Estimates for ideal, clean interfaces

When the L12 TmIn3(110)/layered hexagonal MgMoN2(0001) interface is calculated with surrogate r²SCAN+rVV10 (remark: this method failed a lab check: work of separation), the ideal work of separation (W_sep) is 1.89 J/m².
We ran surrogate r²SCAN+rVV10 on Pnma LaInO3(110) on Pnna SnWO4(010) and found that its ideal work of separation (W_sep) is 1.14 J/m².
When the tetragonal tin(101)/orthorhombic Ag3Sn(001) interface is calculated with surrogate r²SCAN+rVV10, the ideal work of separation (W_sep) is 1.21 J/m².
We ran surrogate r²SCAN+rVV10 on the FeB-type zirconium monogermanide (110)/cubic LaCd(110) interface and found that its ideal work of separation (W_sep) is 2.19 J/m².